Approximate values: calculated results with some random noise added.

For a system consisting of Al substituting for Ge or Si at the Ge/Si(001) heterointerface (impurity sheet density 1.69×10¹⁴ cm⁻²), the approximate r²SCAN E(Ge site, 2nd atomic layer of Ge) − E(main interface site) is 0.0 eV.
Our approximate HSE estimate of the energy difference ΔE (As site in the bulk-like region of GaAs minus main interfacial site) for the S-on-As substitutional defect at the interface of In₀.₂₅Ga₀.₇₅As on (001)-oriented GaAs (impurity sheet density 1.56×10¹⁴ cm⁻²) is about 0.14 eV.
The entry for Ga in place of Ge or Si at the interface of Si on Si0.75Ge0.25(001) (1.66×10¹⁴ per cm²) (remark: the alloy is an ordered stand-in) records the approximate r²SCAN energy difference ΔE (Si site in the bulk-like region of Si₀.₇₅Ge₀.₂₅ minus main interfacial site) as 0.01 eV.
The approximate r²SCAN result for the site energy w.r.t. the main interface site (substituting for N, 1st Al₀.₂₅Ga₀.₇₅N atomic layer) of the As-on-N substitutional defect at the interface of Al₀.₂₅Ga₀.₇₅N on (0001)-oriented GaN (impurity sheet density 2.85×10¹⁴ cm⁻²) is 0.03 eV.
Here the energy difference ΔE (Al site in the bulk-like region of Al₀.₂₅Ga₀.₇₅N minus main interfacial site) for Mg replacing Al or Ga at the interface of Al₀.₂₅Ga₀.₇₅N grown on GaN(0001) (impurity sheet density 2.85×10¹⁴ cm⁻²) is given by approximate r²SCAN as about 0.1 eV.
Checked the approximate HSE energy difference ΔE (Si site in the bulk-like region of Si₀.₂₅Ge₀.₇₅ minus main interfacial site) for zinc replacing germanium or silicon at the interface between the Ge layer and the Si₀.₂₅Ge₀.₇₅(001) substrate (impurity sheet density 1.59×10¹⁴ cm⁻²) (remark: the alloy is an ordered stand-in) and got about 0.20 eV.
Here the site energy when replacing germanium in the second atomic layer of Si₀.₅Ge₀.₅, with the main interface site taken as zero for Tl replacing Ge or Si at the interface between Si₀.₅Ge₀.₅ and the Si(111) substrate (impurity sheet density 1.95×10¹⁴ cm⁻²) (remark: the alloy is an ordered stand-in) is given by approximate HSE as about 0.05 eV.
Approximate HSE predicts the energy difference ΔE (In site in the bulk-like region of InP minus main interfacial site) for Cd replacing Ga or In at the interface of In₀.₅Ga₀.₅As grown on InP(001) (impurity sheet density 1.43×10¹⁴ cm⁻²) to be about 0.23 eV.
